Estimated by a model fitted to DFT

Calculations on Re_In bound to a nearest-neighbour In vacancy [-3] in In2O3 (bixbyite) with surrogate r2SCAN yield a migration barrier of 2.76 eV.